Ba3Se2S (space group I4/m) / ML-r2SCAN and r2SCAN+rVV10 / reflectivity below the band gap: 0.135
InCsTeSe (space group #9) / ML-r2SCAN and r2SCAN+rVV10 / reflectivity below the band gap: 0.147
Tl₃AsO₄ (thallium(I) arsenate) (space group #161) / ML-r2SCAN / reflectivity below the band gap: 0.132
Ti₄Ra₃SrO₁₂ (space group #6) / ML-r2SCAN / reflectivity below the band gap: 0.157
Ga₂S₃ (gallium(III) sulfide) (space group #141) / ML-r2SCAN / reflectivity below the band gap: 0.186
TiBi₂O₅ (space group #14) / ML-r2SCAN and HSE06 / reflectivity below the band gap: 0.138
VTa₂Ca₃O₉ (space group #164) / ML-HSE06 / reflectivity below the band gap: 0.151
MgYCsTe₃ (space group #63) / ML-HSE06 / reflectivity below the band gap: 0.157
ZnInGaSe4 (space group I-4) / ML-r2SCAN / reflectivity below the band gap: 0.198
AgHg2AlS4 (space group I-42m) / ML-HSE06 / reflectivity below the band gap: 0.184
ZnCa₃O₄ (space group #31) / ML-r2SCAN / reflectivity below the band gap: 0.086
ZnTb₂O₄ (space group #139) / ML-r2SCAN and HSE06 / reflectivity below the band gap: 0.115